Estimates, from a fitted model

Columns: ML-estimated bandgap [eV]; ML-estimated volume per atom [Å³]; ML-estimated bulk modulus [GPa]
Sn0.95Se0.05O2 is 3.9, 11.89, 205
Mo0.999V0.001S2 is 1.8, 17.65, 53
NdRhSO6 is 2.8, 12.59, 108
Cu6O4S7Y5 is 2.4, 16.16, 89
CdO6SeSr2 is 3.8, 13.23, 123
KTe4Yb is 0.75, 33.6, 27.7
Bi2Te1.47S1.53 (R-3m, #166) is 0.25, 29.7, 41.2
Cu1.5Ag0.1Zn1.25Sn0.98Se4 is 1.0, 23.3, 56
KCd0.1Zn3.9P3 is 1.4, 20.4, 46.7
Zn0.9Bi0.1O (Fm-3m, #225) is 3.0, 11.73, 144
Si0.85Ge0.15O2 is 7.5, 12.74, 45.5
As4Na2Se9 is 1.7, 26.2, 19.0
Al0.11Ga1.89O3 is 5.1, 10.43, 186
BiCsO8S2 is 4.1, 15.70, 30.3
CdGa2Li4Si3 is 0.61, 17.47, 51
Bi2Cl12CuRb4 is 2.0, 29.8, 18.0
In2SeTe3Tl2 is 0.8, 31.2, 21.4
Pmn21 MgAg2SnO4 is 2.2, 13.84, 102
Ag5As3Pb3S16Tm2 is 1.7, 22.7, 40.4
GdK3O8V2 (P-3m1, #164) is 3.6, 16.52, 49.8
Ba0.8Ca0.2MnSF is 1.9, 20.0, 57
Cu0.3136Ag0.0064Bi2Se3 is 0.66, 27.9, 42.0
Zn0.71Mn0.29Ga2Se4 (I-42m, #121) is 2.3, 24.2, 47.9
ErSb0.06Ta0.94O4 is 4.9, 12.21, 172